Surrogate-model predictions

* ferroelectric orthorhombic HfO<sub>2</sub>, pair made of a Hf monovacancy and N replacing O: ML-predicted hybrid DFT (HSE06) (remark: shallow levels aren't counted) transition level (5-/3-) above E<sub>v</sub> 3.08 eV
* alpha-quartz SiO2 [P3221], N on O's site next to Sc on Si's site: ML-estimated hybrid DFT (HSE06) (remark: shallow levels aren't counted) double acceptor level (2-/1-) above E<sub>v</sub> 5.22 eV
* C [Fd-3m], pair made of interstitial Co and substitutional Zn: ML-predicted hybrid DFT (HSE06) (remark: shallow levels aren't counted) acceptor level (1-/0) above E<sub>v</sub> 2.08 eV
* 4H-SiC, pair made of Zn replacing Si and B replacing C: ML-hybrid DFT (HSE06) (remark: shallow levels aren't counted) double donor level (1+/2+) above E<sub>v</sub> 0.03 eV
* α-Al2O3 [R-3c], Fe on Al's site next to Ge on Al's site: ML-estimated hybrid DFT (HSE06) (remark: shallow levels aren't counted) donor level (0/1+) above E<sub>v</sub> 3.65 eV